These calculated values have been blurred a little, so none is exact

* zinc-blende GaP, interstitially diffusing Cl with charge -1: approximate r2SCAN rate-limiting migration barrier (in all three dimensions) 0.71 eV